According to ML-r2SCAN, Sr₃TmO₃As in P6₃/mmc has a static dielectric constant of 18.6.
According to ML-r2SCAN, InKGe₂O₆ in C2/c has an electron effective mass of 0.35 electron masses.
At the ML-HSE06 level, BaY3F11 in Pmma shows an electronic permittivity of 2.39.
According to ML-r2SCAN, a neutral Cu-site vacancy (V_Cu) in Cu₂HgIn₂S₅ (copper mercury indium sulfide) in Cm (Cu-rich) has a formation energy of 0.48 eV.
At the ML-r2SCAN level, Be₃ZnB (beryllium zinc boride) in C2/m shows a formation energy of 0.07 eV per atom.
At the ML-r2SCAN level, a neutral Al-site vacancy (V_Al) in Mn₅AlB₂ (manganese aluminum boride) in I4/mcm (Al-rich) shows a formation energy of 2.47 eV.
At the ML-r2SCAN+U level, NbFe₃Ra₃Po₂O₁₄ in P321 (remark: without LO-TO splitting) shows a highest zone-center phonon of 779 cm⁻¹.
According to ML-r2SCAN, the (151) surface of Ca2La2O5 in Cmcm has a surface energy of 0.88 J/m².
At the ML-r2SCAN+rVV10 with HSE06 band edges level, YNiSb(100) on top of MgAs₄(101) shows a valence offset (film less substrate) of 0.71 eV.
According to ML-r2SCAN, ZnOHCl in P3m1 has an electronic permittivity of 3.10.
At the ML-r2SCANh level, NiV2O6 in C2/m (remark: without LO-TO splitting) shows a highest zone-center phonon of 959 cm⁻¹.
According to ML-r2SCAN+D3, amorphous Si9Ge6Te85 (remark: a learned potential made the glass) has a predicted gap without tail states of 0.97 eV.
At the ML-HSE06 level, the (21-31) surface of SrBi₂TiO₆ (strontium bismuth titanium oxide) in R3 (from the bulk band edges) shows an ionization energy of 5.94 eV.
At the ML-r2SCAN level, Fr₂PbO₂ (francium lead oxide) in P-1 shows a formation energy of -1.31 eV per atom.
According to ML-r2SCAN, ScPtGe (scandium platinum germanide) in Pnma has a plasma frequency of 3.94 eV.
According to ML-r2SCAN with HSE06's shift, a-Al-Ba-W-O (cation ratio Al:Ba:W = 73:18:9) (remark: a learned potential made the glass; this method failed a lab check) has a predicted Tauc gap of 4.76 eV.
According to ML-r2SCAN+rVV10, CsSc₃Te₄ (cesium scandium telluride) in P6₃/mmc has a shear modulus of 24.2 GPa.
According to ML-r2SCAN, SrGaS₃ (strontium gallium sulfide) in Cmmm has an electron effective mass of 0.71 electron masses.
According to ML-r2SCAN on a learned potential's paths, Mn vacancy (V_Mn) diffusion in Mn (manganese) in P6₃/mmc (path: the easiest) has a migration barrier of 0.69 eV.
According to ML-r2SCAN, the interface between Ti and 3C-SiC(110) has an interface energy of 0.04 J/m².
At the ML-r2SCAN level, the Ag-Al compound Ag₂Al₅ in R-3m shows a bulk modulus of 98 GPa.
At the ML-r2SCAN level, the (001) surface of Ho-Ti-Sn compound HoTi₃Sn in I4/mmm shows a surface energy of 1.08 J/m².
At the ML-r2SCAN level, a dilute Hf solute in Ag in Fm-3m shows a heat of solution from its element of 0.55 eV.
According to ML-r2SCAN+rVV10, the interface between Pd(111) and Co-terminated FeSi-type CoSi(111) (remark: this method failed a lab check) has a work of separation of 3.85 J/m².
According to ML-r2SCAN with hybrid band edges, amorphous Pb0.8Ti0.2O2 on GaN (remark: a learned potential made the glass; this method failed a lab check) has an electron barrier of 0.29 eV.
According to ML-r2SCAN, NiSb2 on AlP(001) has an interface energy of 1.01 J/m².
At the ML-r2SCAN level, LaMn₁₄Cu₉O₄₆ (lanthanum manganese copper oxide) in P4/mmm shows a bulk modulus of 208 GPa.
According to ML-r2SCAN+rVV10, CrSc₂Rb₂PoI₇ in P2₁ has a hole mass of 3.8 m_e.
At the ML-r2SCAN level, the interface between ScAl₃ and ZnO(0001) shows an interface energy of -5.41 J/m².
According to ML-r2SCAN with HSE06's shift, a-Te-Sb-Ge (45 at.% Sb and 5 at.% Ge, balance Te) (remark: a learned potential made the glass; this method failed a lab check) has a predicted Tauc gap of 0.53 eV.
According to ML-r2SCAN, the (11-21) surface of OsAlGe (osmium aluminum germanide) in P3₁12 has a work function of 4.67 eV.
At the ML-r2SCAN+rVV10 level, CaLa₃ZnAs₆ (calcium lanthanum zinc arsenide) in C2/m (remark: without LO-TO splitting) shows a highest zone-center phonon of 251 cm⁻¹.